These calculated values have been blurred a little, so none is exact

Calculations on Hf-site W adjacent to Hf-site Zr in monoclinic HfO2 with approximate DFT-HSE06 yield an ε(+/0) − Ev of 3.25 eV.
Calculations on Zr-site Ge adjacent to Zr-site Hf in m-ZrO2 with approximate DFT-HSE06 yield an ε(0/2−) − Ev of 3.3 eV.
Calculations on Ge-site As adjacent to Ge-site As in rutile GeO2 with approximate DFT-HSE06 (remark: at or just beyond a band edge in HSE06) yield an ε(0/2−) − Ev of 4.31 eV.
Calculations on Si-site B adjacent to Si-site vanadium in 4H-SiC (P63mc) with approximate DFT-HSE06 yield an ε(0/−) − Ev of 1.45 eV.
Calculations on Sb on Si's site next to a vacancy of Ge in zinc-blende SiGe (F-43m) (an ordered alloy) with approximate DFT-HSE06 (remark: Sb_Si–v_Ge(0) can rearrange into a lower defect; Sb_Si–v_Ge(-1) can rearrange into a lower defect; Sb_Si–v_Ge can rearrange into a lower defect) yield an ε(0/−) − Ev of -0.07 eV.
Calculations on Al on In's site next to N on O's site in bixbyite In2O3 (Ia-3) with approximate DFT-HSE06 yield an ε(+/0) − Ev of 1.72 eV.
Calculations on a vacancy of Si next to interstitial H in diamond cubic Si (Fd-3m) with approximate DFT-HSE06 yield an ε(0/−) − Ev of 0.78 eV.
With approximate DFT-HSE06, we obtain for Al on Si's site next to B on Si's site in β-Si3N4 (P63/m) (remark: the host may rearrange around Al_Si–B_Si(+1)) an ε(+/0) − Ev of 0.36 eV.
Calculations on Se-site P in 2H-WSe2 with approximate DFT-HSE06 yield an ε(0/−) − Ev of -0.09 eV.
With approximate DFT-HSE06, we obtain for Si-site As adjacent to O-site F in low quartz (SiO2) an ε(2+/0) − Ev of 1.48 eV.
Calculations on Al-site C adjacent to Al-site Ca in alpha-Al2O3 (R-3c) with approximate DFT-HSE06 yield an ε(0/−) − Ev of 5.03 eV.
Calculations on N on O's site in Cu2O (Pn-3m) with approximate DFT-HSE06 yield an ε(0/−) − Ev of 0.82 eV.
With approximate DFT-HSE06, we obtain for N-site C adjacent to an interstitial F atom in Ga1 N1 (remark: C_N–F_i can rearrange into a lower defect) an ε(0/2−) − Ev of 1.74 eV.
With approximate DFT-HSE06, we obtain for N on O's site next to Si on Ga's site in β-Ga2O3 (C2/m) an ε(2+/+) − Ev of 0.45 eV.
Calculations on Zr-site La adjacent to Hf-site Sc in ordered Hf0.5Zr0.5O2 (Pc) (chemically ordered alloy) with approximate DFT-HSE06 (remark: the host may rearrange around La_Zr–Sc_Hf(+1)) yield an ε(+/0) − Ev of 0.64 eV.